* bilayer ZnAl2S4: ML-r2SCAN+rVV10 (remark: this method failed a lab check) work of separation W_sep 0.449 J/m2